Surrogate-model predictions

We ran ML-estimated r2SCAN+rVV10 on Pm-3m ErMg(110) on P4/nmm BiOBr(001) (remark: this method failed a lab check: work of separation) and found that its ideal work of separation (W_sep) is 1.2 J m⁻².

When A15 Nb3Au (111) on a zircon-type CaCrO4 (100) substrate is calculated with ML-estimated r2SCAN+rVV10 (remark: this method failed a lab check: work of separation), the ideal work of separation (W_sep) is 2.93 J m⁻².

When I4/mmm Pt2Si(101) on I4/mcm Hf2Si(211) is calculated with ML-estimated r2SCAN+rVV10, the ideal work of separation (W_sep) is 3.52 J m⁻².

We ran ML-estimated r2SCAN+rVV10 on tetragonal V3B2 (100) on a hexagonal Be (10-11) substrate and found that its ideal work of separation (W_sep) is 4.54 J m⁻².

We ran ML-estimated r2SCAN+rVV10 on hexagonal CdS (11-20) on a tetragonal PtS (001) substrate and found that its ideal work of separation (W_sep) is 0.92 J m⁻².

When AlB2-type YbSi2 (11-21) on a cubic ZrC (100) substrate is calculated with ML-estimated r2SCAN+rVV10, the ideal work of separation (W_sep) is 2.3 J m⁻².

When cubic SrTl (110) on a hexagonal MoN (11-20) substrate is calculated with ML-estimated r2SCAN+rVV10, the ideal work of separation (W_sep) is 2.03 J m⁻².

When orthorhombic TaNi3 (001) on a tetragonal Hf2Ge (101) substrate is calculated with ML-estimated r2SCAN+rVV10, the ideal work of separation (W_sep) is 4.15 J m⁻².

When orthorhombic BaZnF4 (010) on a tetragonal AgInSe2 (110) substrate is calculated with ML-estimated r2SCAN+rVV10, the ideal work of separation (W_sep) is 0.53 J m⁻².

We ran ML-estimated r2SCAN+rVV10 on Pm-3m NdZn(100) on P6/mmm HfB2(11-20) and found that its ideal work of separation (W_sep) is 3.67 J m⁻².

We ran ML-estimated r2SCAN+rVV10 on α2-Ti3Al (10-10) on a monoclinic SrGa4O7 (100) substrate (remark: this method failed a lab check: work of separation) and found that its ideal work of separation (W_sep) is 3.66 J m⁻².

When fcc Cu (111) on a tetragonal MnPd (110) substrate is calculated with ML-estimated r2SCAN+rVV10, the ideal work of separation (W_sep) is 3.01 J m⁻².

When cubic Fe3O4 (110) on a monoclinic Nb2Se3 (10-1) substrate is calculated with ML-estimated r2SCAN+rVV10, the ideal work of separation (W_sep) is 0.76 J m⁻².

When cubic TaIr3 (100) on a half-Heusler DyNiSb (100) substrate is calculated with ML-estimated r2SCAN+rVV10 (remark: this method failed a lab check: work of separation), the ideal work of separation (W_sep) is 3.75 J m⁻².

We ran ML-estimated r2SCAN+rVV10 on Fd-3m ZrW2(111) on Fm-3m Pd(111) and found that its ideal work of separation (W_sep) is 5.56 J m⁻².

We ran ML-estimated r2SCAN+rVV10 on Fm-3m Au(110) on P63/mmc SrCuAs(10-10) (remark: this method failed a lab check: work of separation) and found that its ideal work of separation (W_sep) is 1.87 J m⁻².

We ran ML-estimated r2SCAN+rVV10 on cubic RuAl (110) on a cubic RbCaF3 (110) substrate (remark: this method failed a lab check: work of separation) and found that its ideal work of separation (W_sep) is 0.65 J m⁻².

We ran ML-estimated r2SCAN+rVV10 on P63/mmc MnAs(10-10) on R-3m Cs2O(10-14) (remark: this method failed a lab check: work of separation) and found that its ideal work of separation (W_sep) is 0.55 J m⁻².

We ran ML-estimated r2SCAN+rVV10 on hexagonal AuSn (10-11) on a tetragonal Ti4O5 (100) substrate and found that its ideal work of separation (W_sep) is 2.13 J m⁻².

We ran ML-estimated r2SCAN+rVV10 on cubic Pd3Sn (111) on a rhombohedral Cs2O (0001) substrate (remark: this method failed a lab check: work of separation) and found that its ideal work of separation (W_sep) is 0.66 J m⁻².

We ran ML-estimated r2SCAN+rVV10 on Fm-3m Li2Se(110) on Fddd Sc2S3(001) and found that its ideal work of separation (W_sep) is 0.62 J m⁻².

We ran ML-estimated r2SCAN+rVV10 on monoclinic TaSb2 (10-1) on a tetragonal Ta5Si3 (110) substrate and found that its ideal work of separation (W_sep) is 2.67 J m⁻².

When the B-terminated aluminium diboride-structured ScB2 (0001)/Ag (111) interface is calculated with ML-estimated r2SCAN+rVV10 (remark: this method has passed no lab check, and failed one on pairs that react), the separation work is 2.86 J m⁻².

We ran ML-estimated r2SCAN+rVV10 on cubic AlSb (111)A on a trigonal Ge2Sb2Te5 (0001) substrate and found that its ideal work of separation (W_sep) is 0.49 J m⁻².